crystal	symmetry	case	method	ionisation energy [eV]
CdZn2F6	Pbcn	(100) surface	ML-r²SCAN	8.16
F6 Si1 Sr1 (11$\bar{2}$6)	R$\bar{3}$	-	ML-r²SCAN	9.25
P4 Sn3 (101)	P1	-	ML-r²SCAN	5.27
K1 S4 Sc2 Tl1 (110)	I23	-	ML-r2SCAN+rVV10	4.93
Bi1 Cs1 Hg1 (111)	Cmcm	-	ML-r²SCAN	3.31
Rb2YPuSe4	P2/m	(10-3) surface	ML-r2SCAN+rVV10	3.84
Ge1 P2 Sr5 (210)	P2$_1$2$_1$2$_1$	-	ML-r²SCAN	2.59
O5 Sr3 Zr1 (001)	Pnma	-	ML-r²SCAN	4.12
Mg1 O6 V2 (010)	Pbcn	-	ML-r2SCAN+U	8.33
LaWO4Cl	P21/c	(100) surface	ML-r²SCAN	8.60
Al2 Ba1 Te4 (011)	Cccm	-	ML-r²SCAN	5.82
Ga3 La1 O7 Sr1 (110)	Cmm2	-	ML-r²SCAN	5.59
Mg2 O1 Se1 (001)	Pmmn	-	ML-r²SCAN	5.54
Ba1 Se3 Th1 (001)	P$\bar{1}$	-	ML-r2SCAN+rVV10	4.86
Ag1 Al1 Mg2 Se4 (10$\bar{3}$)	Cm	-	ML-r²SCAN	5.63
K2S·5H2O	Cmcm	(112) surface	ML-r2SCAN+rVV10	4.35
Ga3 Na1 Se5 (001)	P2$_1$/c	-	ML-r²SCAN	5.48
Ag2 Hf1 O6 Te1 (3$\bar{1}$$\bar{2}$1)	R$\bar{3}$	-	ML-r²SCAN	5.41
Bi5 O12 Os2 (001)	C2/m	-	ML-r2SCAN+rVV10	4.30
S3 Sn1 Sr3 Te1 (010)	Pmn2$_1$	-	ML-r²SCAN	4.13
O3 Sc2 (10$\bar{1}$0)	P6$_3$cm	-	ML-r²SCAN	5.99
H1 Li1 O9 Si3 Sr2 (100)	P$\bar{1}$	-	ML-r²SCAN	6.93
CH$_2$O$_2$F$_2$·HF (10$\bar{3}$)	P2$_1$	-	ML-r2SCAN+rVV10	8.83
Gd1 I1 O4 Sb2 (111)	P4/mmm	-	ML-r²SCAN	5.24
Ag1 C1 Cr1 O6 Te1 (0001)	R$\bar{3}$	-	ML-r2SCAN+rVV10	5.06
B2 Ba2 Hg1 O6 (10$\bar{1}$)	C2/m	-	ML-r²SCAN	5.06
MgSiAs2	Pmc21	(100) surface	ML-r²SCAN	5.06
O7 Sc3 Ta1 (001)	Amm2	-	ML-r²SCAN	6.34
BeHfN2	I-42d	(101) surface	ML-r2SCAN+rVV10	4.95
Be3 N3 Y1 (0001)	P$\bar{3}$1m	-	ML-r²SCAN	4.41
Na1 O12 Rb7 Sn8 (11$\bar{2}$3)	R32	-	ML-r²SCAN	3.09
Fe4 O9 Y2 (0001)	P$\bar{3}$c1	-	ML-r²SCAN	4.59